These calculated values have been blurred a little, so none is exact

Task: estimate the approximate HSE06 result for a vacancy–P defect pair (V$_{\mathrm{Si}}$–P$_{\mathrm{Si}}$) in 4H-SiC (remark: P_Si–v_Si can rearrange into a lower defect; v_Si(-4) may not be converged; v_Si can rearrange into a lower defect).
Answer: binding energy for (P$_{\mathrm{Si}}$-V$_{\mathrm{Si}}$)[3−] formed from P$_{\mathrm{Si}}$[+] + V$_{\mathrm{Si}}$[4−] (positive if bound) 1.8 eV

Q: What does approximate HSE06 give for a Ta–Hf defect pair (Ta$_{\mathrm{Zr}}$–Hf$_{\mathrm{Zr}}$) in monoclinic ZrO$_{2}$ (P2$_{1}$/c, #14)?
A: The binding energy for (Hf$_{\mathrm{Zr}}$-Ta$_{\mathrm{Zr}}$)[0] formed from Hf$_{\mathrm{Zr}}$[0] + Ta$_{\mathrm{Zr}}$[0] (positive if bound) is -0.11 eV.

Task: estimate the approximate HSE06 result for a vacancy–Hf defect pair (V$_{\mathrm{Al}}$–Hf$_{\mathrm{Al}}$) in θ-Al$_{2}$O$_{3}$.
Answer: binding energy for (Hf$_{\mathrm{Al}}$-V$_{\mathrm{Al}}$)[−] formed from Hf$_{\mathrm{Al}}$[+] + V$_{\mathrm{Al}}$[2−] (positive if bound) 1.09 eV

Q: What does approximate HSE06 give for a Zr–Zr defect pair (Zr$_{\mathrm{Si}}$–Zr$_{\mathrm{Si}}$) in low quartz (SiO$_{2}$)?
A: The binding energy for neutral defects (positive if bound) is -0.95 eV.

Task: estimate the approximate HSE06 result for a Cu–S defect pair (Cu$_{\mathrm{i}}$–S$_{\mathrm{O}}$) in monoclinic HfO$_{2}$ (P2$_{1}$/c, #14) (remark: a level of S_O–Cu_i may be missing).
Answer: binding energy for (S$_{\mathrm{O}}$-Cu$_{\mathrm{i}}$)[2+] formed from S$_{\mathrm{O}}$[0] + Cu$_{\mathrm{i}}$[2+] (positive if bound) 1 eV

Task: estimate the approximate HSE06 result for a Se–Au defect pair (Se$_{\mathrm{Si}}$–Au$_{\mathrm{Si}}$) in diamond cubic Si (Fd$\bar{3}$m, #227).
Answer: binding energy for (Au$_{\mathrm{Si}}$-Se$_{\mathrm{Si}}$)[2+] formed from Au$_{\mathrm{Si}}$[0] + Se$_{\mathrm{Si}}$[2+] (positive if bound) 1.48 eV

Task: estimate the approximate HSE06 result for Hf on In's site next to a vacancy of O in InGaZnO4 (P2/m) (an ordered alloy).
Answer: binding energy for E$_{F}$ = E$_{v}$ + E$_{g}$/2 (positive if bound) -0.35 eV

Q: What does approximate HSE06 give for Al on In's site next to N on O's site in bixbyite In2O3 (Ia-3)?
A: The binding energy for (Al$_{\mathrm{In}}$-N$_{\mathrm{O}}$)[2+] formed from Al$_{\mathrm{In}}$[0] + N$_{\mathrm{O}}$[2+] (positive if bound) is 0.69 eV.

Task: estimate the approximate HSE06 result for a vacancy–Na defect pair (V$_{\mathrm{Cu}}$–Na$_{\mathrm{Cu}}$) in cuprite Cu$_{2}$O (remark: the host may rearrange around v_Cu(0)).
Answer: binding energy for p-type limit, E$_{F}$ = E$_{v}$ (positive if bound) 0.35 eV

Task: estimate the approximate HSE06 result for a Ge–Ca defect pair (Ge$_{\mathrm{Ga}}$–Ca$_{\mathrm{Ga}}$) in β-Ga$_{2}$O$_{3}$ (C2/m, #12).
Answer: binding energy for (Ca$_{\mathrm{Ga}}$-Ge$_{\mathrm{Ga}}$)[0] formed from Ca$_{\mathrm{Ga}}$[−] + Ge$_{\mathrm{Ga}}$[+] (positive if bound) 0.75 eV

Q: What does approximate HSE06 give for a C–C defect pair (C$_{\mathrm{Ga}}$–C$_{\mathrm{Ga}}$) in hexagonal GaN?
A: The binding energy for neutral defects (positive if bound) is 2.3 eV.

Task: estimate the approximate HSE06 result for a N–Zr defect pair (N$_{\mathrm{i}}$–Zr$_{\mathrm{Al}}$) in wurtzite AlN (P6$_{3}$mc, #186).
Answer: binding energy for (Zr$_{\mathrm{Al}}$-N$_{\mathrm{i}}$)[2+] formed from Zr$_{\mathrm{Al}}$[+] + N$_{\mathrm{i}}$[+] (positive if bound) -0.43 eV

Task: estimate the approximate HSE06 result for a vacancy–Hf defect pair (V$_{\mathrm{O}}$–Hf$_{\mathrm{Ge}}$) in α-quartz GeO$_{2}$ (P3$_{1}$21, #152).
Answer: binding energy for Fermi level at the host's own trapped hole's level (positive if bound) 0.96 eV